Estimated by a model fitted to DFT

1. film of RuO<sub>2</sub>(100) on Ca<sub>4</sub>As<sub>2</sub>O(001): ML-r²SCAN+rVV10 (remark: this method failed a lab check: work of separation) interfacial work of separation 1.7 J/m²
2. film of Al(111) on rhombohedral perovskite-type LaAlO<sub>3</sub>(10−10): ML-r²SCAN+rVV10 (remark: this method failed a lab check: a work of adhesion's change between two substrates) interfacial work of separation 1.1 J/m²
3. Fd-3m Ge(111) on P21/m Zn3Mo2O9(001): ML-r²SCAN+rVV10 interfacial work of separation 1.1 J/m²
4. film of Sc<sub>2</sub>C(0001) on fcc Co(111): ML-r²SCAN+rVV10 interfacial work of separation 3.6 J/m²